# Neural-network predictions for known or invented materials (not first-principles results)

Compound; Space group; System; Method; Remark; Result
NiSi2(111)/1L SnSe contact; -; -; ML-r²SCAN+rVV10; -; unrelaxed work of separation W_sep 1.0 J m-2
MgV3(MoO4)6; R3; -; ML-r²SCAN+U; -; compression modulus 46 GPa
Hg0.625Mg0.375Se/In0.0625Al0.75Ga0.1875As on GaAs0.9375Sb0.0625(001); -; -; ML-HSE06 + SOC; this method failed a lab check; conduction band discontinuity ΔE_c (positive if higher in In0.0625Al0.75Ga0.1875As) 1.2 eV
Y3NiSb3; C2/m; -; ML-r2SCAN; -; compression modulus 75 GPa
cubic BAs(111)A covered by tetragonal TiAl(001), lattice match 2; -; -; ML-r²SCAN+rVV10; this method failed a lab check; work of separation 4.1 J m-2
Mn13Ge2; P-3m1; migration of the Ge interstitial, path: the easiest; ML-r²SCAN on a learned potential's paths; -; diffusion energy barrier 0.7 eV
YPdAs; Pnma; (001)-oriented surface; ML-r2SCAN; -; specific surface energy 1.3 J m-2
SbGe5; Cmc2_1; -; ML-r²SCAN+rVV10; -; shear modulus G 34 GPa